Machine-learning estimates, not calculations

Q: What does surrogate r²SCAN+rVV10 give for Pbam Y4C5 (010) on a P-3m1 Sc2C (10-10) substrate?
A: The work of separation is 2.47 J/m².